PbSnTi in No. 70 / ML-r2SCAN / estimated E_gap: 0.00 eV
SnOF2 in C2/m / ML-r²SCAN+rVV10 / CBM effective mass: 0.50 m_0
Cs6Au12S19 in P1 / ML-r²SCAN+rVV10 / bulk elastic modulus: 17.4 GPa
K2Sn(OH)6 bilayer / ML-r²SCAN+rVV10 (remark: this method failed a lab check) / work of adhesion (Wad): 0.424 J m-2
ZnHfZrOx glass (Zn:Hf:Zr = 58:24:18) / ML-r²SCAN with HSE06's shift (remark: a learned potential made the glass; this method failed a lab check) / estimated Tauc optical gap: 4.07 eV
BaZr3Fe4Co4 in P63/mmc / ML-r2SCAN / plasma frequency ωp: 2.32 eV
double perovskite NbInCa2O6(010) surface, from the bulk band edges / ML-HSE06 / IP: 7.83 eV
beta-oxalic acid (C2H2O4), neutral oxygen vacancy, under oxygen-rich conditions / ML-r2SCAN / defect formation enthalpy ΔHf: 2.33 eV
AlTlF6 in No. 148 / ML-HSE06 / estimated E_gap: 5.35 eV
SnGeO(132) surface in No. 63 / ML-r2SCAN / WF: 4.30 eV
non-crystalline Zr–B (84 at.% Zr and 16 at.% B) / ML-r2SCAN (remark: a learned potential made the glass; the modulus is about 15% above a fully relaxed glass's) / Young's modulus: 78 GPa
amorphous Ge27As36Te37 / ML-r²SCAN+rVV10 (remark: a learned potential made the glass) / ΔEf: 0.09 eV per atom
Ga–Ge–Sb–S glass (9 at.% Ga, 41 at.% Ge, 18 at.% Sb and 32 at.% S) / ML-r²SCAN+D3 (remark: a learned potential made the glass) / formation energy E_f: -0.15 eV per atom
Si-Al-Sc-O-N glass (cation ratio Si:Al:Sc = 51:38:11, N/(N+O) = 0.33) / an ML model of a learned potential / mass density (ρ): 2.87 g cm⁻³
AlCuBaNa2Si3 in No. 52 / ML-HSEsol (remark: without LO-TO splitting) / highest-frequency Γ mode without LO–TO splitting: 456 cm^-1
monolayer WSSe (S side down) contacted by Co(10-10) / ML-r²SCAN+rVV10 with HSE06 band edges (remark: this method failed a lab check) / n-type Schottky barrier: 0.56 eV
Hf2Au–GaN(0001) interface / ML-r²SCAN with HSE06 band edges (remark: this method failed a lab check) / n-type Schottky barrier: 0.94 eV
W2MnKO8(0001) surface in No. 161, from the bulk band edges / ML-HSE06 / IP: 6.18 eV
LaSe on O-terminated diamond(001) / ML-r²SCAN with HSE06 band edges (remark: this method failed a lab check) / n-type Schottky barrier: 3.69 eV
VSr2N3 in No. 15 / ML-r2SCAN / valence-band hole effective mass: 1.79 m_0
Ba2Ge3O8 in C2/m / ML-r2SCAN / bulk elastic modulus: 119 GPa
LaZrSiAlOx glass (La:Zr:Si:Al = 35:33:21:11) / ML-r²SCAN with HSE06's shift (remark: a learned potential made the glass; this method failed a lab check) / estimated Tauc optical gap: 5.55 eV
Ga–Se–S glass (22 at.% Ga, 49 at.% Se and 29 at.% S) / ML-r²SCAN with HSE06's shift (remark: a learned potential made the glass; this method failed a lab check) / estimated Tauc optical gap: 1.48 eV
Y7Cu2Te2 in Imm2, (100) surface / an ML model of the study of adsorption in HSE06 (starting from r²SCAN's structures) / energy of adsorption of CO from the Heyd–Scuseria–Ernzerhof (HSE06) functional: -2.92 eV
Ir5Ag4Zn3Al2Ti in No. 2 / ML-r2SCAN / formation energy per atom: -0.40 eV per atom
Ge with an a-Tm0.8Sr0.2O1.4 overlayer / ML-r²SCAN with hybrid band edges (remark: a learned potential made the glass; this method failed a lab check; 4f levels left out) / conduction band offset (Tm0.8Sr0.2O1.4 relative to Ge): 2.57 eV
ordered SrHfTe0.375S2.625(100) surface in No. 6 / ML-r²SCAN+rVV10 / surface energy: 0.54 J m-2
Nd12Ni5N15 in P-62m / ML-r2SCAN / formation energy per atom: -1.21 eV per atom
Co3Zr/a-ZrO2 stack, interfacial oxygen 2 nm⁻² / ML-r2SCAN (remark: a learned potential made the glass) / unrelaxed W_sep: 3.61 J m-2
non-crystalline Fe–W–Co–B (56 at.% Fe, 19 at.% W, 14 at.% Co and 11 at.% B) / ML-r2SCAN (remark: a learned potential made the glass) / ΔEf: 0.18 eV per atom
gallium mononitride (GaN) in No. 186, magnesium-for-gallium substitution / ML-DD-RSH-CAM (remark: further charges may be stable) / transition level ε(-/0) measured from the VBM: 0.62 eV
ZnGeAsSb in No. 9, nickel-for-germanium substitution / ML-r²SCAN with HSE06 band edges (remark: further charges may be stable) / transition level ε(-/0) measured from the VBM: 0.12 eV